Surrogate-model predictions for real and hypothetical materials

With ML-r²SCAN, we obtain for a-Si0.62Sc0.27Ta0.07Y0.04OxNy (N/(N+O) = 0.31) (remark: a learned potential made the glass) a formation energy per atom (ΔEf) of -2.5 eV per atom. With ML-r2SCAN with HSE06's shift, we obtain for amorphous Si38Sr26Ni19Ti17 oxide (remark: a learned potential made the glass; this method failed a lab check) an estimated Tauc optical gap of 4.5 eV. With ML-r2SCAN+rVV10 with HSE06 band edges, we obtain for Ta4AlC3(0001) on a 6H SiC(10-10) substrate (remark: this method failed a lab check) a φBn of 1.3 eV. Calculations on monoclinic Zn3BaGeN4 (space group No. 8) with ML-r²SCAN yield a static dielectric constant ε0 of 19. Calculations on HgCd2S3 (space group Imm2) with ML-HSE06 yield an estimated bandgap energy of 1.5 eV. With ML-HSE06 with spin–orbit coupling, we obtain for Al0.875Ga0.125Sb/Zn0.625Mg0.375Se on GaSb(001) (remark: this method failed a lab check) a conduction-band edge of the second layer above that of the first layer of -0.7 eV. Calculations on tetragonal AuTi2ZrO (space group No. 123) with ML-r²SCAN yield a ΔEf of -1.4 eV per atom. Calculations on Zn0.9375Cd0.0625Te/Al0.375Ga0.625As0.0625Sb0.9375 on GaSb(110) with ML-HSE06 with spin–orbit coupling (remark: this method failed a lab check) yield a conduction-band edge of the second layer above that of the first layer of -0.3 eV.